Machine-learning estimates, not calculations

crystal  symmetry  case  functional  remark  result
diamond cubic Si  -  Ag at a Si site paired with an O_i interstitial  surrogate HSE06  shallow levels aren't counted  location of ε(+1/0) above the valence band edge 0.3 eV
wurtzite GaN  P63mc  Fe atom occupying a Ga site next to a Na_Ga substitution  ML-estimated HSE06  shallow levels aren't counted  transition level below conduction band (+1/0) 3.02 eV
θ-Al2O3  -  substitutional W on the Al sublattice diffusing with a Al vacancy with charge 0  surrogate r2SCAN  -  diffusion barrier 3.05 eV
zinc-blende GaP  -  C_Ga-V_P complex  ML-HSE06  shallow levels aren't counted  E_C − ε(0/-1) 0.74 eV
BeO  P63mc  vacancy-mediated As_O (V_O partner), q = +3, wurtzite  ML-estimated r2SCAN  -  migration energy 3.48 eV
zinc-blende CdTe  -  1NN complex of F on the Te sublattice with a single I atom replacing Te  ML-estimated HSE06  -  binding energy of the 0 complex 0.62 eV
ZrO2  P21/c  Te hopping via vacancies, monoclinic, on O's site, paired with a vacancy of O, charge +2  estimated r2SCAN  -  diffusion barrier 2.61 eV
bixbyite In2O3  -  V_O-C_i complex  ML-predicted HSE06  shallow levels aren't counted  +2/0 ionization level above the VBM 2.4 eV
beta-Ga2O3  C2/m  1NN complex of the Ta-on-Ga substitution with Ag on the Ga sublattice  surrogate HSE06  shallow levels aren't counted  transition level above valence band (0/-1) 4.13 eV
rock-salt MgO  -  S on O's site next to interstitial H  ML-estimated HSE06  -  pair binding energy (S_O(0) + H_i(+1) → S_O–H_i(+1)) 0.61 eV
zircon, ZrSiO4  -  nearest-neighbour pair of a single Zr vacancy and substitutional C on the Zr site  ML-HSE06  -  binding energy (positive if they attract) (C_Zr(0) + v_Zr(+1) → C_Zr–v_Zr(+1)) 1.29 eV
zinc-blende GaAs  -  Si on the Ga site paired with substitutional Te on the As sublattice  ML-estimated HSE06  shallow levels aren't counted  thermodynamic charge transition level (+2/0) from the valence band 1.22 eV
GeO2  -  Mn on interstitial sites carrying total charge +2, rutile  surrogate HSE06  -  diffusion barrier 0.6 eV
3C-SiC  -  complex of substitutional gold on the silicon sublattice and a V_C vacancy  ML-predicted HSE06  -  binding energy associated with Au_Si(-2) + v_C(+2) → Au_Si–v_C(0) 4 eV
C  -  Nb_int, q = +1, diamond-cubic  ML-estimated r2SCAN  -  hopping barrier for long-range diffusion 3.11 eV
2H-MoS2  P63/mmc  H_i interstitial beside B at a Mo site  surrogate HSE06  shallow levels aren't counted  -1/-2 charge-state transition energy above the VBM 0.79 eV
o-HfO2  Pca21  calcium in place of one hafnium atom next to an extra, interstitial manganese atom  ML-HSE06  -  binding energy (positive if they attract) (between neutral defects) 5.44 eV
InGaZnO4  P2/m  one Ge atom in place of a host In atom paired with substitutional Zn on the Ga site at nearest-neighbour distance, an ordered alloy  ML-estimated HSE06  -  binding energy with pair and constituents neutral 2.76 eV
tetragonal SrTiO3  -  La on Sr's site next to Li on Sr's site  ML-predicted HSE06  -  complex binding energy for total charge 0 -0.09 eV
wurtzite AlN  -  I_N–V_N pair carrying total charge +1  ML-predicted r2SCAN  -  migration barrier 5 eV
ZnO  P63mc  iron migration by the interstitial mechanism, wurtzite, charge +1  estimated r2SCAN  -  activation energy for migration 0.45 eV
beta-Si3N4  P63/m  In on Si's site next to Sr on Si's site  ML-predicted HSE06  -  energy released by the reaction In_Si(-1) + Sr_Si(0) → In_Si–Sr_Si(-1) 0.4 eV
YF3  Pnma  Cu on interstitial sites in the 0 charge state, orthorhombic  ML-predicted r2SCAN  -  hopping barrier for long-range diffusion 0.75 eV
La2O3  -  Ta interstitial in charge state +1, hexagonal  estimated HSE06  -  migration barrier 1.41 eV
rutile TiO2  -  Fe_int^+2  estimated r2SCAN  -  long-range migration barrier 1.32 eV
fluorite-type NiSi2  -  Ge_Si–V_Si complex  surrogate r2SCAN  -  diffusion barrier 1.61 eV
HfZrO4  Pc  Si on Zr's site next to Sr on Hf's site, an ordered alloy  surrogate HSE06  -  binding energy for Si_Zr(0) + Sr_Hf(-2) → Si_Zr–Sr_Hf(-2) 0.79 eV
zinc-blende SiGe  F-43m  Ga_Si-Pt_Si pair, an ordered alloy  ML-HSE06  -  energy released by the reaction Ga_Si(-1) + Pt_Si(-1) → Ga_Si–Pt_Si(-2) -0.2 eV
c-BN  -  extra, interstitial Cl atom beside Ga at a B site  estimated HSE06  shallow levels aren't counted  transition level below conduction band (+1/0) 2.27 eV
rutile SnO2  P42/mnm  substitutional Cl on the O site as a nearest neighbour of one F atom in an interstitial position  surrogate HSE06  -  neutral complex dissociation energy 2.64 eV
bixbyite Sc2O3  -  Cl on the O sublattice and Br at a site normally held by O on neighbouring sites  ML-predicted HSE06  shallow levels aren't counted  ε(0/-1) − E_V 5.42 eV
zinc-blende InP  F-43m  nitrogen replacing a phosphorus atom beside lanthanum on the indium site  surrogate HSE06  -  binding energy (positive if they attract) (La_In(0) + N_P(0) → La_In–N_P(0)) 0.47 eV